tin diselenide monolayer in contact with silver (110) by ML-r2SCAN+rVV10 -> unrelaxed work of separation 1.1 J/m²
α-In2Se3 monolayer (tetrahedral indium down) in contact with magnesium (0001) by ML-r2SCAN+rVV10 -> unrelaxed work of separation 1.0 J/m²
monolayer MoSSe (S side down) on Pb(100) by ML-r2SCAN+rVV10 -> unrelaxed work of separation 0.4 J/m²
monolayer SnS2 on NbSe2 by ML-r2SCAN+rVV10 -> unrelaxed work of separation 0.2 J/m²
monolayer HfSe2 on TiTe2 by ML-r2SCAN+rVV10 -> unrelaxed work of separation 0.3 J/m²
antimony telluride monolayer in contact with zinc (10-10) by ML-r2SCAN+rVV10 -> unrelaxed work of separation 0.4 J/m²
h-BN monolayer in contact with molybdenum disilicide (110) by ML-r2SCAN+rVV10 -> unrelaxed work of separation 0.4 J/m²
monolayer InSe on MoSi2(110) by ML-r2SCAN+rVV10 -> unrelaxed work of separation 0.8 J/m²